Approximate values from a learned model for possibly hypothetical materials

We ran ML-HSE06 on vanadium-site tungsten in monoclinic VK<sub>3</sub>O<sub>3</sub>S (P2<sub>1</sub>/m, No. 11) (remark: further charges may be stable) and found that its E(0/1+) - E<sub>VBM</sub> is 3.2 eV. When tetragonal Au<sub>3</sub>LiH<sub>4</sub> (I-42m, No. 121) is calculated with an ML model of an optimally tuned hybrid with spin-orbit coupling, the predicted energy band gap is 0.9 eV. When FeAl(PO$_4$)$_2$ (C2) is calculated with ML-r2SCAN+U, the hole eff. mass is 9 mₑ. We ran ML-r2SCAN on ZrSr on an a-Al<sub>2</sub>O<sub>3</sub> substrate (remark: a learned potential made the glass; this method failed a lab check) and found that its effective workfunction Φ<sub>eff</sub> is 3.3 eV. When the (0001) surface of BaTiBi4 (P-3m1) is calculated with ML-r2SCAN+rVV10, the vacuum work function is 3.5 eV. We ran ML-RPBE on monoclinic V<sub>2</sub>PtTe<sub>4</sub> (001) (Cm, No. 8) and found that its ΔE_O (RPBE) is 0.7 eV. When monoclinic ZrSc<sub>5</sub>N<sub>4</sub> (C2/m, No. 12) is calculated with ML-r2SCAN, the Drude plasma energy ħΩ_p is 2.7 eV. We ran ML-r2SCAN+rVV10 on a neutral vacancy on the copper sublattice (V_{Cu}) in CuYSrTe3 (Cmcm) (under copper-rich conditions) and found that its E<sub>form</sub> is 0.3 eV. We ran ML-r2SCAN+rVV10 on the Tl–As exchange defect in SmTl$_7$As$_8$ (P3) (charge: 0) and found that its defect formation energy E<sub>form</sub> of a closely spaced antisite pair is 1.2 eV. We ran ML-r2SCAN+rVV10 with HSE06 band edges on N on Te's site in Mg3TeO2 (Cc) (remark: further charges may be stable) and found that its E(1−/0) - E<sub>VBM</sub> is 0.9 eV. When the In<sub>0.5625</sub>Ga<sub>0.4375</sub>As<sub>0.9375</sub>P<sub>0.0625</sub>/Ga<sub>0.25</sub>In<sub>0.75</sub>As heterojunction on InAs<sub>0.3125</sub>P<sub>0.6875</sub>(110) is calculated with ML-HSE06 with spin–orbit coupling (remark: this method failed a lab check), the band offset CBM(second layer) − CBM(first layer) is 0.0 eV. When amorphous As16Sb17Ga13Se54 is calculated with ML-r2SCAN+D3 (remark: a learned potential made the glass), the energy of formation (E<sub>form</sub>) is -0.3 eV per atom. We ran ML-HSE06 with spin–orbit coupling on In0.5Al0.1875Ga0.3125P/In0.0625Al0.9375As0.1875P0.8125 on Si(001) (remark: this method failed a lab check) and found that its band offset CBM(second layer) − CBM(first layer) is -0.3 eV. We ran ML-r2SCAN+rVV10 with HSE06 band edges on AgBr (110) (Fm-3m) on top of BaSnO<sub>3</sub> (100) (Pm-3m) and found that its band offset VBM(film) − VBM(substrate) is 1.5 eV. We ran ML-r2SCAN on orthorhombic BiAgTeF<sub>2</sub> (Cmcm, No. 63) (remark: without LO-TO splitting) and found that its highest optical phonon frequency at Γ is 295 cm-1. We ran ML-r2SCAN+rVV10 on GdIrC2 (Cmcm) and found that its shear modulus μ is 88 GPa. When NiGe (001) (Pnma)/CaSO<sub>4</sub> (100) (Cmcm) is calculated with ML-r2SCAN+rVV10 with HSE06 band edges (remark: this method failed a lab check), the n-SBH is 3.5 eV. We ran ML-r2SCAN on amorphous Y<sub>2</sub>O<sub>3</sub>/Nb<sub>2</sub>O<sub>5</sub>-doped ZrO<sub>2</sub> (14 mol% Y<sub>2</sub>O<sub>3</sub> and 7.9 mol% Nb<sub>2</sub>O<sub>5</sub>) (remark: a learned potential made the glass) and found that its ε<sub>s</sub> is 23. When Be10O7N2 (P3m1) is calculated with ML-r2SCAN+U, the formation energy per atom is -2.6 eV per atom. We ran ML-r2SCAN on a neutral missing tin atom in rhombohedral SnPd<sub>3</sub>Ca<sub>2</sub> (R-3m, No. 166) (at the Sn-rich extreme) and found that its E<sub>form</sub> is 2.4 eV. We ran ML-r2SCAN on trigonal Mo<sub>2</sub>WN (P-3m1, No. 164) and found that its predicted energy band gap is 0.0 eV. When the KTaO<sub>3</sub>/LaIn<sub>0.75</sub>Al<sub>0.25</sub>O<sub>3</sub> heterojunction on SrHfO<sub>3</sub>(001) is calculated with an ML model of a dielectric-dependent hybrid with spin–orbit coupling (remark: this method failed a lab check), the band offset VBM(first layer) − VBM(second layer) is 0.0 eV. We ran ML-r2SCAN+rVV10 on Na2(SbH3)8P3H3 (P21/m) and found that its CBM effective mass is 0.7 mₑ. When RbBa6SrBi3Te3 (R3) is calculated with ML-r2SCAN+rVV10, the B<sub>0</sub> is 27 GPa.